Estimated by a model fitted to DFT

{"formula": "wurtzite GaN", "sg": "P63mc", "case": "Cd at a Ga site paired with Se at a N site", "xc": "surrogate HSE06", "stabilization energy of the pair in Cd_Ga(0) + Se_N(+1) → Cd_Ga–Se_N(+1) [eV]": 0.24}
{"formula": "MgO", "sg": "Fm-3m", "case": "substitutional yttrium on the magnesium sublattice next to an oxygen vacancy", "xc": "ML-estimated HSE06", "remark": "shallow levels aren't counted", "ε(+1/0) − E_V [eV]": 5.73}
{"formula": "cubic Sc2O3", "sg": "Ia-3", "case": "copper atom occupying a scandium site next to a gallium atom occupying an oxygen site", "xc": "ML-estimated HSE06", "remark": "shallow levels aren't counted", "+1/-1 thermodynamic level (from VBM) [eV]": 3.37}
{"formula": "alpha-quartz SiO2", "sg": "P3221", "case": "F on the O sublattice adjacent to the I_O substitutional defect", "xc": "ML-estimated HSE06", "remark": "shallow levels aren't counted", "energy of the +2/0 transition above the valence band top [eV]": 3.83}
{"formula": "Ge", "case": "interstitial Hf [0], diamond-cubic", "xc": "ML-estimated r2SCAN", "long-range migration barrier [eV]": 1.76}
{"formula": "HfO2", "sg": "Pca21", "case": "first-neighbour pair formed by Ta at a site normally held by Hf and interstitial Cr", "xc": "surrogate HSE06", "remark": "shallow levels aren't counted", "position of the -1/-2 level above the VBM [eV]": 5.13}
{"formula": "bixbyite In2O3", "case": "1NN complex of one Cu atom in an interstitial position with the F_i defect", "xc": "ML-HSE06", "binding energy in the neutral charge state [eV]": 2.35}
{"formula": "α-Al2O3", "sg": "R-3c", "case": "chlorine at an oxygen site paired with tin at an aluminum site", "xc": "ML-predicted HSE06", "remark": "shallow levels aren't counted", "transition level for +2/0 relative to the VBM [eV]": 5.12}
{"formula": "monoclinic ZrO2", "sg": "P21/c", "case": "Be on the Zr sublattice in the first coordination shell of a single Li interstitial", "xc": "ML-estimated HSE06", "charge-conserving binding energy for Be_Zr(0) + Li_i(+1) → Be_Zr–Li_i(+1) [eV]": 1.19}
{"formula": "orthorhombic Si2N2O", "case": "nearest-neighbour configuration of substitutional Be on the Si site and In substituting for Si", "xc": "surrogate HSE06", "binding energy (attraction positive) for Be_Si(-1) + In_Si(-1) → Be_Si–In_Si(-2) [eV]": -0.08}
{"formula": "β-Si3N4", "case": "P on Si's site next to Te on N's site", "xc": "ML-HSE06", "complex binding energy for total charge +2 [eV]": -0.35}
{"formula": "rhombohedral LaAlO3", "case": "one As atom in place of a host Al atom directly beside As on the Al sublattice", "xc": "estimated HSE06", "neutral-state association energy [eV]": 0.19}
{"formula": "zinc-blende ZnSe", "case": "Al_Zn-F_i complex", "xc": "estimated HSE06", "complex binding energy for total charge 0 [eV]": 0.68}
{"formula": "cubic Y2O3", "sg": "Ia-3", "case": "aluminum replacing an yttrium atom paired with a sodium atom at an interstitial site", "xc": "surrogate HSE06", "defect-pair binding energy for Al_Y(+1) + Na_i(+1) → Al_Y–Na_i(+2) [eV]": 0.33}
{"formula": "beta-Ga2O3", "sg": "C2/m", "case": "single O interstitial with the F_i defect as its nearest neighbour", "xc": "estimated HSE06", "reaction energy gain for F_i(-1) + O_i(-2) → F_i–O_i(-3) [eV]": 0.05}
{"formula": "w-AlN", "case": "substitutional As on the N site paired with one Be atom in place of a host Al atom at nearest-neighbour distance", "xc": "ML-estimated HSE06", "binding energy (positive if they attract) (As_N(+2) + Be_Al(0) → As_N–Be_Al(+2)) [eV]": 2.57}